Machine-learning estimates, not calculations

Calculations on Fm-3m Cu(110) on P4/mbm Hf3Ge2(100) with ML-predicted r2SCAN+rVV10 yield a work of separation of 3.72 J/m². With ML-predicted r2SCAN+rVV10, we obtain for P63/mcm Zr5Al3C(0001) on P63/mmc Zr2InN(0001) a work of separation of 3.49 J/m². With ML-predicted r2SCAN+rVV10, we obtain for the cubic LaRu2(110)/fcc Rh(110) interface a work of separation of 4.92 J/m². Calculations on the cubic AuZn(110)/hexagonal La(0001) interface with ML-predicted r2SCAN+rVV10 yield a work of separation of 2.65 J/m².